Surrogate-model predictions

ML-predicted HSE06 gives a nearest-neighbor pair of a H_i interstitial and Si replacing an O atom in monoclinic ZrO2 a binding energy for E_F pinned at mid-gap of 0.43 eV.
ML-estimated HSE06 gives the nearest-neighbour pair of the N-on-C substitution and one Ti atom in place of a host C atom in diamond a binding energy of the +1 complex of 1.88 eV.
ML-estimated HSE06 gives a complex of Li substituting for B and P substituting for N in h-BN (remark: shallow levels aren't counted) a position of the 0/-1 level above the VBM of 3.04 eV.
ML-estimated r2SCAN gives Co migration by the interstitial mechanism in ZnSe [F-43m] (zinc-blende, charge 0) an energy barrier for diffusion (excluding formation) of 0.26 eV.
estimated r2SCAN gives In_Si–V_Si pair in charge state -2 in SiC [F-43m] (3C) an activation energy for migration of 3.98 eV.
ML-estimated HSE06 gives Y in place of one Hf atom paired with an extra, interstitial Mn atom in HfO2 [Pca21] a binding energy (positive if they attract) (Y_Hf(-1) + Mn_i(+3) → Y_Hf–Mn_i(+2)) of 0.74 eV.
ML-estimated HSE06 gives N substituting for O beside a Fe atom occupying a Sc site in C-type Sc2O3 (remark: shallow levels aren't counted) a +1/0 level, VBM-referenced of 2.09 eV.
ML-HSE06 predicts that gallium replacing an oxygen atom paired with indium replacing a zinc atom in B4 ZnO has a binding energy (attraction positive) for Ga_O(+1) + In_Zn(+1) → Ga_O–In_Zn(+2) of -0.3 eV.